Estimates, from a fitted model

# ML-estimated energy of formation [eV/atom]; ML-estimated Debye θ [kelvin]
Ba2Gd2Te2S3 | -2.17 205
CsH2IO | -1.28 128
GaN0.9997C0.0003 | -0.75 636
Na2MgCl4 | -2.17 295
ZrCo3 | -0.29 343
Cd4BiRh3O10 | -1.17 332
Ti0.92Al0.08 | -0.09 415
BaAs | -1.21 198
Ba(GaO2)2 | -2.59 356
Se0.97Te0.03 | 0.02 153
NbZnF7 | -3.03 321
Os2O5 | -1.02 430
GeHO3P | -1.64 305
H2O0.98S0.02 | -1.02 388
InB | 0.15 319
Al3.89C2.55N0.45 | -0.44 787